RuNi6Li2NaO12 [P-1, No. 2] by ML-r2SCAN+U → hole effective mass 2.51 m_0
Yb7Al14CuGe17 [P-3], (0001) surface by ML-r²SCAN → work function Φ 4.27 eV
amorphous As23Ge9Se47Te21 by ML-r2SCAN+D3 (remark: a learned potential made the glass) → formation energy per atom (ΔEf) -0.02 eV atom⁻¹
largely disordered Al3Co/amorphous Al2O3, interfacial oxygen 7 nm⁻² by ML-r²SCAN (remark: a learned potential made the glass; this method failed a lab check) → metal gate effective work function 3.44 eV
non-crystalline Ta0.46Nb0.31Ge0.23O2.39 by ML-r2SCAN+rVV10 (remark: a learned potential made the glass) → density 5.61 g/cc
Sc3Se5 [P1, No. 1] by ML-r2SCAN+rVV10 → estimated E_gap 0.61 eV
KSrTa3Nb2O7 [Pmmn] by ML-r²SCAN → modulus of rigidity (G) 110 GPa
HfIn4Ag3Sr2 [P-4m2, No. 115] by ML-r²SCAN → estimated E_gap 0.00 eV
MoB2(01-12) [R-3m] grown on CaSnF6(01-12) [R-3] by ML-r2SCAN+rVV10 (remark: this method failed a lab check) → work of separation 1.13 J m-2
Co2Y [I41/amd, No. 141] by ML-r²SCAN → ρ(300 K) 50 uOhm cm
non-crystalline aluminum calcium oxynitride (Ca/(Al+Ca) = 0.48, N/(N+O) = 0.38) by ML-r²SCAN (remark: a learned potential made the glass) → estimated gap with tail states 2.45 eV
Ga2AsSb(110)–BaSi interface by ML-r²SCAN → areal energy density of the interface -0.53 J m-2
Al3Zn3CoGe8Ir (02-21) [R3m, No. 160] by ML-RPBE → DFT-RPBE adsorption energy E_ads of H -0.16 eV
RhAuSr2O6 (0 1 0) [C2/m, No. 12] by ML-r2SCAN+U → γ_surf 0.97 J m-2
interface of β-AlGaO3 with β-In0.25Ga1.75O3 on β-Al1.25Ga0.75O3(010) by an ML model of a dielectric-dependent hybrid + spin-orbit coupling (remark: this method failed a lab check) → valence band lineup (β-AlGaO3 measured from β-In0.25Ga1.75O3) -0.04 eV
Al5MnSi4 [P4/m], (111) surface by ML-r²SCAN → work function Φ 4.26 eV
TaMoN(001) [P4/nmm] deposited on Ag2SO4(111) [Fddd] by ML-r2SCAN+rVV10 with HSE06 band edges (remark: this method failed a lab check) → Schottky barrier Φn 0.43 eV
ZnSiO4H2 [Pc, No. 7] by ML-r2SCAN+rVV10 → estimated E_gap 4.54 eV
chalcopyrite MgGeSb2 by ML-HSE06 → estimated E_gap 0.94 eV
La4Si2O7Se3 [I41/amd, No. 141], Nb_La defect by ML-r2SCAN with HSE06 band edges (remark: further charges may be stable) → (0/+1) thermodynamic transition level above the valence band edge 1.28 eV
Ag2Pd6S (1 0 0) [Fm-3m, No. 225] by ML-r²SCAN → γ_surf 1.26 J m-2
Cu2Co9FeKTe4 (10-11) [R-3, No. 148] by ML-RPBE → OH adsorption energy (RPBE) -0.17 eV
a-Mn0.52Fe0.24B0.24 by ML-r²SCAN (remark: a learned potential made the glass; the modulus is about 15% above a fully relaxed glass's) → Young's modulus of elasticity 158 GPa
Fm-3m LiF(100) on Pnma PtGe(001) by ML-r2SCAN+rVV10 (remark: this method failed a lab check) → work of separation 0.33 J m-2
MgGe2 [R-3m], (11-20) surface by ML-r²SCAN → work function Φ 4.24 eV
Cr2GeTe6 [P-31m, No. 162] by ML-r²SCAN → modulus of rigidity (G) 13.1 GPa
CuPt6IrSi4 [P-43m, No. 215] by ML-r²SCAN → formation energy -0.65 eV atom⁻¹
NbN(100) [Fm-3m] grown on AlP(110) [F-43m] by ML-r2SCAN+rVV10 (remark: this method failed a lab check) → work of separation 1.20 J m-2
AlPt6Ni2 (3 1 -2) [C2/m, No. 12] by ML-r²SCAN → γ_surf 1.70 J m-2
non-crystalline Hf0.53B0.23Si0.24O1.89 by ML-r2SCAN with HSE06's shift (remark: a learned potential made the glass; this method failed a lab check) → estimated optical band gap (Tauc) 5.87 eV
Sc2FeInO6 [P-1, No. 2] by ML-r2SCAN+U → formation energy -2.83 eV atom⁻¹
TlSO2I [P21, No. 4] by ML-r2SCAN+rVV10 → CBM effective mass 1.59 m_0